| Crystal | Method | Remark | Mass per unit volume [g/cc] |
|---|---|---|---|
| a-(SnO$_2$)$_{0.49}$(ZrO$_2$)$_{0.4}$(GeO$_2$)$_{0.11}$ | ML-r2SCAN+rVV10 | a learned potential made the glass | 5.9 |